Values estimated by a neural network for real and hypothetical materials.

When the LiGa(110) [Fd-3m]/CaHBr(001) [P4/nmm] interface is calculated with ML-r²SCAN+rVV10 with HSE06 band edges (remark: this method failed a lab check), the electron barrier is 1.29 eV.
We ran ML-r²SCAN with HSE06 band edges on Sm at the Mg position in magnesium dititanate in #63 (in the growth that favours it most) (remark: further charges may be stable) and found that its formation energy with Fermi level in mid gap is 0.04 eV.
We ran ML-HSE06 on Ba3Mg3ScZnPd4 in #198 and found that its predicted band gap is 0.00 eV.
We ran ML-HSE06+SOC on an InxAl1−xP (x = 0.5)/GaAs1−xPx (x = 0.75) heterostructure, coherently strained to (110)-oriented GaAs0.625P0.375 (remark: this method failed a lab check) and found that its electron barrier from the first layer into the second is 0.36 eV.
We ran ML-PBEsol+SOC on TaFeGe in #216 and found that its resistivity at 300 K is 72 μΩ cm.
When a GaP/Al0.5Ga0.5As0.125P0.875 heterostructure, coherently strained to (001)-oriented GaP is calculated with ML-HSE06+SOC (remark: this method failed a lab check), the hole barrier from the first layer into the second is 0.18 eV.
We ran ML-r²SCAN+rVV10 with HSE06 band edges on the ZrW2(110) [Fd-3m]/Rb2S5(001) [P2_12_12_1] interface (remark: this method failed a lab check) and found that its electron barrier is 1.35 eV.
We ran ML-r2SCAN on the (101) surface plane of Mg5CBi2 in #123 and found that its work function is 3.67 eV.
We ran ML-r2SCAN on Sm2WO6 in #15 (remark: without LO-TO splitting) and found that its top optical phonon is 887 cm⁻¹.
When vanadium replacing Zn in ordered Mg0.5Zn0.5Te in #115 is calculated with ML-HSE06 (remark: further charges may be stable), the transition level above valence band (+1/0) is 0.78 eV.
When Li3NbO4(100) [I-43m]/InGa3N4(010) [Cm] [wurtzite (11-20)] is calculated with ML-r²SCAN+rVV10 (remark: this method failed a lab check), the work of separation is 1.30 J/m².
When Y2NiSnO6 in #148 is calculated with ML-r²SCAN+U, the predicted band gap is 3.85 eV.
When MgAl2GeP4 in #82 is calculated with ML-r2SCAN, the mean lattice thermal conductivity with one isotope of each element at 300 K by the Boltzmann equation in r2SCAN is 34 W/(m K).
We ran ML-r²SCAN+rVV10 with HSE06 band edges on I4/mmm In(001) on I-42d CuBS2(101) (remark: this method failed a lab check) and found that its electron barrier is 1.59 eV.
We ran ML-HSE06+SOC on an In0.125Ga0.875As0.8125P0.1875/In0.6875Al0.1875Ga0.125P heterostructure, coherently strained to (001)-oriented InP (remark: this method failed a lab check) and found that its hole barrier from the first layer into the second is 0.53 eV.
We ran ML-r²SCAN+rVV10 on amorphous Ti41Al34Nb25 oxide (remark: a learned potential made the glass) and found that its Young's modulus is 118 GPa.